Estimates, from a fitted model

Columns: ML-estimated E_g [eV]; ML-estimated static dielectric constant; ML-estimated Youngs modulus [GPa]
Hg3Tb2(SBr4)2: 3.0, 12.8, 25
Mg5PK2: 1.2, 14.0, 37
AgNdSrS3: 2.5, 14.5, 77
C0.97N0.03: 2.6, 6.1, 310
TaNaS2O7: 4.2, 13.3, 55
MnGe2S2As2: 1.5, 13.2, 56
AgIn3S5: 1.8, 14.3, 55
Fe0.5Ti0.5MgO3: 1.9, 18.2, 220
Y0.796Sc0.199Na0.0002Eu0.0048AsO4: 5.6, 10.1, 160
Ba0.2Ca0.8Te: 3.3, 11.0, 57
Sb2S2.57Se0.43: 1.5, 88, 40
BiBa3Te3F3: 1.1, 18.5, 52
VSbO3 (space group P-1): 1.1, 23.2, 130
Na0.96Rh0.4Ti1.6O4: 1.8, 22.1, 140
Gd0.12Sm0.88Cd4B3O10: 3.7, 12.0, 100
Cs3Er3P4S16: 3.1, 9.6, 31
HgCu4Ge2S7: 1.4, 12.9, 77
AlAsSnO4: 3.2, 9.3, 90
Pb3As2S8: 1.9, 30.4, 32
SiMg0.59Mn0.41N2: 4.0, 9.5, 250
Cu2BeSiS4: 3.4, 7.9, 110
Zn0.1Hg0.9Te: 0.15, 19.6, 39
NdCd2.75Zn0.25P3: 0.9, 22.1, 90
Co0.15Mn0.85O: 3.4, 17.3, 140